Estimates, from a fitted model

# ML-estimated atomic volume [Å³]; ML-estimated enthalpy of formation [eV/atom]
YH$_{2}$S$_{2}$Cl, 18.87 -1.34
TlAlS$_{2}$, 24.1 -1.02
LaCr$_{2}$BrO$_{4}$, 14.42 -2.68
H$_{9}$Al$_{6}$O$_{2}$BrP$_{2}$, 14.48 -0.81
SrMnIrO$_{6}$, 13.29 -1.70
triclinic C$_{3}$H$_{14}$Mg$_{2}$N$_{2}$O$_{12}$P$_{3}$ [P$\bar{1}$], 9.10 -1.40
Zr3Tl, 22.2 -0.26
SmHg$_{2}$, 24.1 -0.55
Sr$_{0.7}$Mg$_{0.3}$PtAs$_{2}$O$_{8}$, 13.47 -1.62
cubic SbP$_{2}$O$_{4}$ [Fd$\bar{3}$m], 16.31 -1.80
H$_{2}$SnSi$_{3}$O$_{9}$, 11.53 -2.48
Sr$_{7}$ErP$_{4}$Ru$_{2}$S$_{21}$, 23.4 -1.42
CsCaSr$_{2}$Cu$_{2}$O$_{7}$, 14.61 -2.00
Sb$_{5}$Re$_{24}$, 15.88 0.09
Pr1.62MgSr0.38IrO6, 12.55 -2.70
PbFe0.83Nb0.17O3, 12.76 -1.62
RbSn$_{4}$SO$_{3}$F$_{9}$, 16.57 -2.34
cubic O$_{4}$H$_{6}$SbN$_{2}$ClF$_{6}$ [Pa$\bar{3}$], 11.71 -1.10
CeSi$_{6}$, 18.79 -0.26
V$_{3}$SrO, 15.25 -1.00
Y$_{2}$TiO$_{5}$, 13.71 -3.76
BaNi2Si2O7, 12.14 -2.58
Ce$_{2}$Zn$_{3}$Cu$_{9}$As$_{7}$, 16.55 -0.44
K7Pr2Sc5Se4O14, 18.22 -2.71